According to ML-r2SCAN+rVV10, amorphous B oxynitride with 74% N (remark: a learned potential made the glass) has a density (d) of 2.34 g/cm3.
According to ML-r2SCAN+rVV10, Cu6Sn6SbSe6S16 [R3m] has an ωp of 1.34 eV.
According to ML-DFT (r2SCAN), a neutral Y monovacancy (V_{Y}) in InPtY [Pnma] (Y-rich growth conditions) has a defect formation energy of 3.37 eV.
At the ML-DFT (r2SCAN) level, MoTa11 [Immm] shows a predicted band gap of 0.00 eV.
According to ML-HSE06 + SOC, the InAsP (P content 56.25%)/In0.1875Al0.375Ga0.4375P heterojunction grown on InP(001) (remark: this method failed a lab check) has a barrier height for holes going from InAs0.4375P0.5625 to In0.1875Al0.375Ga0.4375P of 0.15 eV.
At the ML-r2SCAN+rVV10 level, hexagonal AuSn(0001) on a cubic TiPtGe(110) substrate, fit 2 (remark: this method failed a lab check) shows an interface separation energy of 2.39 J/m².
At the ML-r2SCAN with HSE06 band edges level, Si substituting for Fe (Si_{Fe}) in Mo3Fe2O12 [R-3m] (remark: further charges may be stable) shows a trap level Et − Ev (+/0) of 3.18 eV.
According to ML-hybrid DFT (HSE06), Ga3LaZnO7 [Cmm2] has an electronic dielectric constant of 3.39.
At the ML-r2SCAN+rVV10 level, 2L-Hf5P2Te4 (remark: this method failed a lab check) shows a separation work of 0.379 J/m².
At the ML-r2SCAN+U+rVV10 level, CrRb2Br2Cl2 [Cmce] shows an effective mass of holes of 2.52 m_e.
At the ML-r2SCAN+rVV10 level, bilayer Hf5P2Se4 (remark: this method failed a lab check) shows a separation work of 0.386 J/m².
According to ML-r2SCAN+rVV10 with HSE06 band edges, N substituting for Te (N_{Te}) in Al2ZnTe4 [I-4] (in the growth regime where the defect forms most readily) (remark: further charges may be stable) has an E_form (EF at midgap) of 2.39 eV.
According to ML-r2SCAN+rVV10 with HSE06 band edges, C2/c Al2Ge2O7(110) on P21 HfZrO4(001) [ferroelectric hafnia (100)] has a barrier height for holes going from Al2Ge2O7 to HfZrO4 of -0.31 eV.
According to ML-DFT (r2SCAN), Ru7Ga13Ti42Sr5 [C2] has an E_f of -0.33 eV/atom.
According to ML-hybrid DFT (HSE06), HfSiTe4 [Cmc2_1] has a predicted band gap of 0.78 eV.
According to ML-DFT (r2SCAN), the PtIn2/ZnSe(110) metal-semiconductor junction has an interfacial energy of 0.91 J/m².
According to ML-DFT (r2SCAN), the a-ZrO2–MgNi interface (remark: a learned potential made the glass) has a work of separation W_sep without relaxation of 2.06 J/m².
According to ML-DFT (r2SCAN), GaRbS2 [C2/c] has a predicted band gap of 3.46 eV.
According to ML-r2SCAN+rVV10, C11H12Cl2 [P-1] has a CBM effective mass of 4.2 m_e.
At the ML-DFT (r2SCAN) level, Mg5Ga2 on Ge(111) shows an interfacial energy of 0.39 J/m².
According to ML-r2SCAN+rVV10, a-Ga0.54Nb0.33Ti0.13O1.895 (remark: a learned potential made the glass) has an elastic modulus (E) of 90 GPa.
At the ML-DFT (r2SCAN) level, KGeON [Pca2_1] shows a low-frequency dielectric constant of 8.0.
At the ML-r2SCAN with HSE06's shift level, a-S71Sb13Te16 (remark: a learned potential made the glass; this method failed a lab check) shows a predicted optical gap E_opt from Tauc extrapolation of 1.39 eV.
According to ML-DFT (r2SCAN), Ti2Zr3Lu2O13 [R3] has a low-frequency dielectric constant of 30.6.